Estimated by a model fitted to DFT

1. HfSiO4 (I41/amd), Hf on Si's site next to Ta on Hf's site: ML-predicted HSE complex binding energy (> 0 is attractive) for Hf_Si^0 + Ta_Hf^3- → (Hf_Si–Ta_Hf)^3- 1.09 eV
2. bixbyite indium(III) oxide (Ia-3), In vacancy complexed with the In vacancy: ML-HSE (remark: shallow levels aren't counted) trap level Et − Ev (+/0) 0.95 eV
3. tetragonal STO (I4/mcm), La at the Sr position complexed with C at the O position: surrogate HSE (remark: shallow levels aren't counted) trap level Et − Ev (5+/+) 2.58 eV
4. hexagonal boron nitride, K interstitial migration, 1+ charge state: ML-predicted HSE migration barrier 0.33 eV
5. diamond cubic silicon (Fd-3m), native Si interstitial complexed with a substitutional N atom: estimated HSE (remark: shallow levels aren't counted) trap level Et − Ev (+/-) 0.66 eV
6. ferroelectric orthorhombic hafnia, Sr at the Hf position complexed with P at the Hf position: surrogate HSE complex binding energy (> 0 is attractive) for Fermi energy at mid-gap 1.1 eV
7. diamond (carbon), H in an interstitial position complexed with Co in an interstitial position: ML-estimated HSE complex binding energy (> 0 is attractive) for Co_i^+ + H_i^+ → (Co_i–H_i)^2+ -0.73 eV
8. rutile stannic oxide, Mn in an interstitial position complexed with In at the Sn position: estimated HSE (remark: shallow levels aren't counted) trap level Et − Ev (+/0) 2.64 eV
9. bcc molybdenum, vacancy-mediated F diffusion on the Mo sublattice: surrogate r²SCAN migration barrier 1.2 eV
10. 4H-silicon carbide, K in an interstitial position complexed with the Si vacancy: ML-predicted HSE (remark: shallow levels aren't counted) trap level Et − Ev (-/2-) 2.09 eV
11. wurtzite gallium(III) nitride, Cl in an interstitial position complexed with C at the Ga position: estimated HSE (remark: shallow levels aren't counted) trap level Et − Ev (2+/+) 1.66 eV
12. 2H-molybdenum disulphide, Co in an interstitial position complexed with C at the S position: ML-HSE complex binding energy (> 0 is attractive) for C_S^0 + Co_i^+ → (C_S–Co_i)^+ 0.58 eV